A fitted model's guesses for possibly hypothetical materials (not calculations):

At the ML model of a dielectric-dependent hybrid + SOC level, the junction between KSbO3 and KTa0.75Nb0.25O3 on SrSnO3(001) (remark: this method failed a lab check) shows a hole barrier from the first layer into the second of -0.14 eV.

At the ML model of a dielectric-dependent hybrid + SOC level, the junction between Y0.5Bi0.5Sc0.5In0.5O3 and BiAl0.25Sc0.75O3 on La0.5Bi0.5YO3(001) (remark: this method failed a lab check) shows a hole barrier from the first layer into the second of 0.00 eV.

At the ML model of a dielectric-dependent hybrid + SOC level, the junction between BaZrO3 and Ba0.5Pb0.5SnO3 on BaTiO3(001) (remark: this method failed a lab check) shows a hole barrier from the first layer into the second of -0.33 eV.

At the ML model of a dielectric-dependent hybrid + SOC level, the junction between LaScO3 and La0.5Bi0.5LuO3 on SrGeS3(001) (remark: this method failed a lab check) shows a hole barrier from the first layer into the second of -0.94 eV.